the InGaAs (43.75% In)/GaAs interface (substrate: Ge(110)) was studied in ML-HSE06 + SOC (remark: this method failed a lab check), where its CBO (second layer relative to the first layer) equals 0.26 eV.

Within ML-HSE06 + SOC, the HgCdTe (68.75% Hg)/CdMgTe (12.5% Cd) interface (substrate: CdTe(001)) (remark: this method failed a lab check) is found to have a CBO (second layer relative to the first layer) of 1.65 eV.

Within ML-HSE06 + SOC, the InPSb (12.5% Sb)/InGaAs (56.25% In) interface (substrate: GaSb(001)) (remark: this method failed a lab check) is found to have a CBO (second layer relative to the first layer) of -0.31 eV.

the InGaAs (18.75% In)/In0.375Al0.375Ga0.25P interface (substrate: GaAs(001)) was studied in ML-HSE06 + SOC (remark: this method failed a lab check), where its CBO (second layer relative to the first layer) equals 0.35 eV.